Compound	Space group	System	Theory	ΔE_f [eV]
ScPd4Cu	Cmmm	neutral Cu vacancy, Cu-rich	ML-r2SCAN	1.1
tetragonal Ca2O7Sn2Zn	#113	neutral point defect V_O, μ_O at the O-rich limit	ML-r2SCAN	3.5